{"formula": "Mg6Ge2Si", "sg": "Immm, No. 71", "case": "calculated at 300 K", "xc": "ML-r2SCAN", "lattice thermal conductivity of a polycrystal with 100 nm grains [W/m-K]": 4.7}